Rough figures, taken from calculations and perturbed at random

h-BN [P63/mmc], Mg on B's site next to Si on B's site
functional: approximate HSE06
binding energy Eb (energy released on pairing) for (Mg_B–Si_B)[2+] from Mg_B[+] + Si_B[+]: -0.41 eV

HfZrO4 [Pc], vacancy of O next to interstitial H, an ordered alloy
functional: approximate HSE06
binding energy Eb (energy released on pairing) for (V_O–H_i)[−] from V_O[0] + H_i[−]: 0.41 eV

HfO2 [Pca21], Zr on Hf's site next to Zr on Hf's site
functional: approximate HSE06
binding energy Eb (energy released on pairing) for Fermi level at the host's own trapped hole's level: 0.03 eV

4H-SiC [P63mc], Be on Si's site next to interstitial F
functional: approximate HSE06
remark: Be_Si–F_i can rearrange into a lower defect
binding energy Eb (energy released on pairing) for neutral defects: 4.69 eV